tetragonal VSiAs(110) surface (I4/mmm) by an ML model of the study of adsorption in HSE06 (starting from r²SCAN's structures) => HSE06 adsorption energy of CO -1.53 eV
Ca2GeO4 (I41/amd), (112) surface by ML-r2SCAN meta-GGA => E_ads of H2O (r2SCAN) -1.27 eV
hexagonal Ni4GaAl3(21-31) surface (P6/mmm) by an ML model of the study of adsorption in HSE06 (starting from r²SCAN's structures) => HSE06 ΔE_ads(S) -1.76 eV
orthorhombic CaHf6N4(130) surface (Cmcm) by ML-RPBE => energy of adsorption of CH3 (GGA-RPBE) -0.17 eV
trigonal Ti3TaGa2C2(21-30) surface (P3m1) by ML-r2SCAN meta-GGA => E_ads of H2O (r2SCAN) -1.13 eV
orthorhombic ZrPdAl(100) surface (Cmmm) by ML-RPBE => energy of adsorption of CH3 (GGA-RPBE) 0.33 eV
rhombohedral Ca3HfNi8(0001) surface (R3m) by an ML model of the study of adsorption in HSE06+D4 (starting from r²SCAN+rVV10's structures) => adsorption energy E_ads of CO calculated using HSE06 with the D4 dispersion correction -2.83 eV
Ag2SnSeS2 (Cc), (010) surface by an ML model of the study of adsorption in HSE06 (starting from r²SCAN+rVV10's structures) => HSE06 adsorption energy of CO -0.17 eV
orthorhombic TiNiAs2(102) surface (Pnma) by ML-r2SCAN meta-GGA => E_ad of F using r²SCAN -1.46 eV
tetragonal NdYGe4(110) surface (I-4m2) by ML-RPBE => E_ads(H) from RPBE 0.06 eV
orthorhombic Sr4Sn5Pb4Au2(010) surface (Cmcm) by an ML model of the study of adsorption in HSE06+D4 (starting from r²SCAN's structures) => adsorption energy of oxygen from HSE06 with the D4 dispersion correction 0.14 eV
LaZrN2 (R-3m), (01-15) surface by ML-BEEF-vdW, on RPBE's structures => BEEF-vdW oxygen adsorption energy E_ads -1.64 eV